KSnPS4 (space group P21/m) was studied in ML-r²SCAN+rVV10, where its cohesion energy equals 3.61 eV atom⁻¹.
Pt$_3$Rh$_2$ (space group I4/mmm) was studied in ML-r²SCAN, where its cohesion energy equals 5.62 eV atom⁻¹.
Within ML-r²SCAN, Ba$_2$CoAu (space group Amm2) is found to have a cohesion energy of 3.27 eV atom⁻¹.
Co$_5$AlSi$_2$ (space group P4/mmm) was studied in ML-r²SCAN, where its cohesion energy equals 4.96 eV atom⁻¹.
SrY$_6$S$_8$ (space group Fm$\bar{3}$m) was studied in ML-r²SCAN+rVV10, where its cohesion energy equals 5.90 eV atom⁻¹.
Within ML-r²SCAN, ordered Ti$_2$Te$_{2.5}$Se$_{0.5}$ (space group C2/m) is found to have a cohesion energy of 4.13 eV atom⁻¹.
BaAgSiN (space group P4/nmm) was studied in ML-r²SCAN, where its cohesion energy equals 4.26 eV atom⁻¹.
Within ML-r²SCAN, BPdSbO$_6$ (space group Pc) is found to have a cohesion energy of 4.71 eV atom⁻¹.
Within ML-r²SCAN, La2ScP2 (space group C2/m) is found to have a cohesion energy of 5.17 eV atom⁻¹.
Within ML-r²SCAN, BiNbO4 (space group Cmc21) is found to have a cohesion energy of 5.59 eV atom⁻¹.
Within ML-r²SCAN, La$_2$Mg$_2$In$_5$CoCu$_3$ (space group P6/mmm) is found to have a cohesion energy of 3.33 eV atom⁻¹.
Within ML-r²SCAN, V$_2$Rh$_5$Si (space group Pbam) is found to have a cohesion energy of 5.75 eV atom⁻¹.
Cs$_8$O(N$_3$)$_3$(SeO$_4$)F (space group P1) was studied in ML-r²SCAN+rVV10, where its cohesion energy equals 3.72 eV atom⁻¹.
La$_{12}$Zn$_5$Pd (space group Immm) was studied in ML-r²SCAN, where its cohesion energy equals 3.48 eV atom⁻¹.
Within ML-r²SCAN, SrLaIrO$_6$ (space group P$\bar{3}$1c) is found to have a cohesion energy of 5.36 eV atom⁻¹.
MgH$_2$U$_2$O$_8$ (space group P2$_1$/c) was studied in ML-r²SCAN+rVV10, where its cohesion energy equals 5.85 eV atom⁻¹.